Values estimated by a neural network for real and hypothetical materials.

Within an ML model of a dielectric-dependent hybrid + spin-orbit coupling, the β-AlInxGa1−xO3 (x = 0.25)–β-(AlxIn1−x)2O3 (x = 0.75) heterointerface on β-Al1.25In0.25Ga0.5O3(−201) (remark: this method failed a lab check) is found to have a valence band offset of β-AlIn0.25Ga0.75O3 with respect to β-Al1.5In0.5O3 of -0.03 eV.
β-Al0.75In0.25GaO3/β-Al0.75Ga1.25O3 on β-Al0.75Ga1.25O3(010) was studied in an ML model of a dielectric-dependent hybrid + spin-orbit coupling (remark: this method failed a lab check), where its valence band offset of β-Al0.75In0.25GaO3 with respect to β-Al0.75Ga1.25O3 equals 0.03 eV.
Within an ML model of a dielectric-dependent hybrid + spin-orbit coupling, the SrZrO3–LaScxIn1−xO3 (x = 0.25) heterointerface on LaSc0.25In0.75O3(001) (remark: this method failed a lab check) is found to have a valence band offset of SrZrO3 with respect to LaSc0.25In0.75O3 of -0.60 eV.
the KNbO3–BaxPb1−xHfO3 (x = 0.5) heterointerface on SrTiO3(001) was studied in an ML model of a dielectric-dependent hybrid + spin-orbit coupling (remark: this method failed a lab check), where its valence band offset of KNbO3 with respect to Ba0.5Pb0.5HfO3 equals -0.74 eV.
the β-(AlxGa1−x)2O3 (x = 0.75)–β-(InxGa1−x)2O3 (x = 0.125) heterointerface on β-Al0.75In0.25GaO3(−201) was studied in an ML model of a dielectric-dependent hybrid + spin-orbit coupling (remark: this method failed a lab check), where its valence band offset of β-Al1.5Ga0.5O3 with respect to β-In0.25Ga1.75O3 equals -0.50 eV.
the β-(AlxGa1−x)2O3 (x = 0.625)–β-(AlxGa1−x)2O3 (x = 0.25) heterointerface on β-Ga2O3(001) was studied in an ML model of a dielectric-dependent hybrid + spin-orbit coupling (remark: this method failed a lab check), where its valence band offset of β-Al1.25Ga0.75O3 with respect to β-Al0.5Ga1.5O3 equals -0.20 eV.
the β-Al0.25In0.25Ga1.5O3–β-(AlxGa1−x)2O3 (x = 0.75) heterointerface on β-Ga2O3(010) was studied in an ML model of a dielectric-dependent hybrid + spin-orbit coupling (remark: this method failed a lab check), where its valence band offset of β-Al0.25In0.25Ga1.5O3 with respect to β-Al1.5Ga0.5O3 equals 0.14 eV.
Within an ML model of a dielectric-dependent hybrid + spin-orbit coupling, the SrZrxHf1−xO3 (x = 0.25)–La0.5Bi0.5Al0.25Sc0.75O3 heterointerface on KNb0.5Sb0.5O3(001) (remark: this method failed a lab check) is found to have a valence band offset of SrZr0.25Hf0.75O3 with respect to La0.5Bi0.5Al0.25Sc0.75O3 of -1.23 eV.
Within an ML model of a dielectric-dependent hybrid + spin-orbit coupling, Ba0.5Pb0.5SnO3/KNbO3 on KNbO3(001) (remark: this method failed a lab check) is found to have a valence band offset of Ba0.5Pb0.5SnO3 with respect to KNbO3 of 0.13 eV.
the PbHfO3–KxNa1−xNbO3 (x = 0.5) heterointerface on PrScO3(001) was studied in an ML model of a dielectric-dependent hybrid + spin-orbit coupling (remark: this method failed a lab check), where its valence band offset of PbHfO3 with respect to K0.5Na0.5NbO3 equals 0.66 eV.
the Ba0.5Pb0.5Zr0.25Hf0.75O3–LaxY1−xScO3 (x = 0.5) heterointerface on LaScO3(001) was studied in an ML model of a dielectric-dependent hybrid + spin-orbit coupling (remark: this method failed a lab check), where its valence band offset of Ba0.5Pb0.5Zr0.25Hf0.75O3 with respect to La0.5Y0.5ScO3 equals 0.42 eV.
Within an ML model of a dielectric-dependent hybrid + spin-orbit coupling, CaSn0.75Ti0.25O3/CaZr0.75Hf0.25O3 on PbHf0.5Ti0.5O3(001) (remark: this method failed a lab check) is found to have a valence band offset of CaSn0.75Ti0.25O3 with respect to CaZr0.75Hf0.25O3 of -0.05 eV.
the NaNbO3–BaxCa1−xTiO3 (x = 0.5) heterointerface on SrSn0.5Ti0.5O3(001) was studied in an ML model of a dielectric-dependent hybrid + spin-orbit coupling (remark: this method failed a lab check), where its valence band offset of NaNbO3 with respect to Ba0.5Ca0.5TiO3 equals -0.17 eV.
the YGaxSc1−xO3 (x = 0.75)–LaAlxGa1−xO3 (x = 0.75) heterointerface on YGa0.75Sc0.25O3(001) was studied in an ML model of a dielectric-dependent hybrid + spin-orbit coupling (remark: this method failed a lab check), where its valence band offset of YGa0.75Sc0.25O3 with respect to LaAl0.75Ga0.25O3 equals -0.16 eV.
Within an ML model of a dielectric-dependent hybrid + spin-orbit coupling, the BaTiO3–La0.5Y0.5Al0.75Sc0.25O3 heterointerface on NaSbO3(001) (remark: this method failed a lab check) is found to have a valence band offset of BaTiO3 with respect to La0.5Y0.5Al0.75Sc0.25O3 of 0.44 eV.
Within an ML model of a dielectric-dependent hybrid + spin-orbit coupling, PbHfO3/KNbO3 on Ca0.5Pb0.5SnO3(001) (remark: this method failed a lab check) is found to have a valence band offset of PbHfO3 with respect to KNbO3 of 0.70 eV.
Within an ML model of a dielectric-dependent hybrid + spin-orbit coupling, SrSn0.5Ti0.5O3/KNbO3 on Sr0.5Pb0.5Ti0.75Ge0.25O3(001) (remark: this method failed a lab check) is found to have a valence band offset of SrSn0.5Ti0.5O3 with respect to KNbO3 of -0.31 eV.
Within an ML model of a dielectric-dependent hybrid + spin-orbit coupling, the LaAlxGa1−xO3 (x = 0.5)–KTaO3 heterointerface on PbTi0.5Ge0.5O3(001) (remark: this method failed a lab check) is found to have a valence band offset of LaAl0.5Ga0.5O3 with respect to KTaO3 of 0.25 eV.
Within an ML model of a dielectric-dependent hybrid + spin-orbit coupling, KTa0.5Sb0.5O3/K0.5Ag0.5Ta0.25Nb0.75O3 on NaTaO3(001) (remark: this method failed a lab check) is found to have a valence band offset of KTa0.5Sb0.5O3 with respect to K0.5Ag0.5Ta0.25Nb0.75O3 of -1.15 eV.
the β-AlxIn1−xGaO3 (x = 0.75)–β-AlxIn1−xGaO3 (x = 0.5) heterointerface on β-Al0.25Ga1.75O3(010) was studied in an ML model of a dielectric-dependent hybrid + spin-orbit coupling (remark: this method failed a lab check), where its valence band offset of β-Al0.75In0.25GaO3 with respect to β-Al0.5In0.5GaO3 equals -0.21 eV.
Within an ML model of a dielectric-dependent hybrid + spin-orbit coupling, LaSc0.75Y0.25O3/LaSc0.5In0.5O3 on La0.5Y0.5ScO3(001) (remark: this method failed a lab check) is found to have a valence band offset of LaSc0.75Y0.25O3 with respect to LaSc0.5In0.5O3 of -0.01 eV.
Within an ML model of a dielectric-dependent hybrid + spin-orbit coupling, the SrZrxSn1−xO3 (x = 0.25)–AgTaO3 heterointerface on Ba0.5Ca0.5Hf0.75Ge0.25O3(001) (remark: this method failed a lab check) is found to have a valence band offset of SrZr0.25Sn0.75O3 with respect to AgTaO3 of -1.17 eV.
Within an ML model of a dielectric-dependent hybrid + spin-orbit coupling, β-Ga2O3/β-AlIn0.25Ga0.75O3 on β-Al0.25Ga1.75O3(001) (remark: this method failed a lab check) is found to have a valence band offset of β-Ga2O3 with respect to β-AlIn0.25Ga0.75O3 of 0.13 eV.
the β-Al1.25In0.5Ga0.25O3–β-(InxGa1−x)2O3 (x = 0.125) heterointerface on β-Al0.25Ga1.75O3(001) was studied in an ML model of a dielectric-dependent hybrid + spin-orbit coupling (remark: this method failed a lab check), where its valence band offset of β-Al1.25In0.5Ga0.25O3 with respect to β-In0.25Ga1.75O3 equals -0.12 eV.
La0.5Bi0.5Sc0.75In0.25O3/SrTiO3 on NdScO3(001) was studied in an ML model of a dielectric-dependent hybrid + spin-orbit coupling (remark: this method failed a lab check), where its valence band offset of La0.5Bi0.5Sc0.75In0.25O3 with respect to SrTiO3 equals 0.42 eV.
Within an ML model of a dielectric-dependent hybrid + spin-orbit coupling, the KTaO3–BaZrxTi1−xO3 (x = 0.25) heterointerface on PbHf0.25Sn0.75O3(001) (remark: this method failed a lab check) is found to have a valence band offset of KTaO3 with respect to BaZr0.25Ti0.75O3 of -0.01 eV.
Within an ML model of a dielectric-dependent hybrid + spin-orbit coupling, the Ba0.5Pb0.5Sn0.5Ti0.5O3–KNbO3 heterointerface on SrZrO3(001) (remark: this method failed a lab check) is found to have a valence band offset of Ba0.5Pb0.5Sn0.5Ti0.5O3 with respect to KNbO3 of 0.03 eV.
Within an ML model of a dielectric-dependent hybrid + spin-orbit coupling, the SrHfO3–PbZrxTi1−xO3 (x = 0.25) heterointerface on LaInO3(001) (remark: this method failed a lab check) is found to have a valence band offset of SrHfO3 with respect to PbZr0.25Ti0.75O3 of -1.38 eV.
the SrHfxTi1−xO3 (x = 0.75)–SrxPb1−xTiO3 (x = 0.5) heterointerface on SrHf0.75Ti0.25O3(001) was studied in an ML model of a dielectric-dependent hybrid + spin-orbit coupling (remark: this method failed a lab check), where its valence band offset of SrHf0.75Ti0.25O3 with respect to Sr0.5Pb0.5TiO3 equals -1.26 eV.
the LaGaO3–LaAlO3 heterointerface on LSAT(001) was studied in an ML model of a dielectric-dependent hybrid + spin-orbit coupling (remark: this method failed a lab check), where its valence band offset of LaGaO3 with respect to LaAlO3 equals -0.08 eV.
Within an ML model of a dielectric-dependent hybrid + spin-orbit coupling, PbHfO3/BiInO3 on SrTiTe3(001) (remark: this method failed a lab check) is found to have a valence band offset of PbHfO3 with respect to BiInO3 of -0.01 eV.
Within an ML model of a dielectric-dependent hybrid + spin-orbit coupling, β-Al0.25In0.5Ga1.25O3/β-Al0.75Ga1.25O3 on β-AlIn0.25Ga0.75O3(−201) (remark: this method failed a lab check) is found to have a valence band offset of β-Al0.25In0.5Ga1.25O3 with respect to β-Al0.75Ga1.25O3 of 0.50 eV.